# Surrogate-model predictions for possibly hypothetical materials (not simulated directly)

ML-HSE run on Ba8Ge4TeW6S17 (P21/c) finished: predicted band gap = 1.57 eV
ML-HSE run on Pb3Bi2Te6 (R-3m) finished: predicted band gap = 0.93 eV
ML-HSE run on Be(H2PO2)2 (P41212) finished: predicted band gap = 7.43 eV
ML-HSE run on ZnSiF6 (R-3) finished: predicted band gap = 8.75 eV
ML-PBE0 run on RbTlEr4Nb2W4O24 (C2) (remark: 4f levels left out) finished: predicted band gap = 5.23 eV
ML-G0W0 with spin-orbit coupling run on HfGeSnO6 (Pna2_1) finished: predicted band gap = 5.11 eV
ML-HSE run on K2AgCrSe4 (Fddd) finished: predicted band gap = 0.11 eV
ML-HSE run on Sr4Bi4Cr2Nb4O23 (C2/m) finished: predicted band gap = 3.03 eV
ML-HSE run on Li2BeIn2CN4 (P-1) finished: predicted band gap = 1.95 eV
ML-HSE run on RhCu2Al2 (C2/m) finished: predicted band gap = 0.00 eV
ML-HSE run on ZrO(C2O4) (R-3m) finished: predicted band gap = 3.93 eV
ML-HSE run on Au2HfCl6 (P2_1/c) finished: predicted band gap = 3.63 eV
ML-HSE run on KAgSeO4 (P6_3) finished: predicted band gap = 3.76 eV
ML-HSE run on SrZn3B2MoO10 (P-1) finished: predicted band gap = 4.24 eV
ML-HSE run on Cs2Rb3TlF6 (P-1) finished: predicted band gap = 5.59 eV
ML-HSE run on Cd3Cu6Sn3Te4Se8 (I-42m) finished: predicted band gap = 0.64 eV